Pt3Rh13 (space group No. 38) was studied in ML-HSE06, where its estimated E_gap equals 0.00 eV.
HgCsSb (space group No. 63) was studied in ML-HSE06, where its estimated E_gap equals 1.14 eV.
Within ML-DD-RSH-CAM with spin-orbit coupling, W12VAl7O48 (space group No. 8) is found to have an estimated E_gap of 5.53 eV.
Mg2NiIrO6 (space group P21/c) was studied in ML-HSE06, where its estimated E_gap equals 1.42 eV.
LaYO2Br2 (space group P4mm) was studied in ML-HSE06, where its estimated E_gap equals 5.51 eV.
C-type dicerium trioxide was studied in ML-HSE06, where its estimated E_gap equals 2.14 eV.
Within ML-HSE06, Mg3ScGe8RhO20 (space group No. 167) is found to have an estimated E_gap of 3.33 eV.
RhBa2O (space group No. 11) was studied in ML-HSE06, where its estimated E_gap equals 0.00 eV.
Cu2CdPbSe2S2 (space group Fmm2) was studied in ML-QSGW, where its estimated E_gap equals 0.68 eV.
TiNa2PoO6 (space group No. 146) was studied in ML-HSE06, where its estimated E_gap equals 3.00 eV.
Pb2CuSe2S6N2 (space group No. 14) was studied in ML-HSE06, where its estimated E_gap equals 1.58 eV.
Within ML-HSE06, Dy2NH3 (space group No. 122) (remark: 4f levels left out) is found to have an estimated E_gap of 2.27 eV.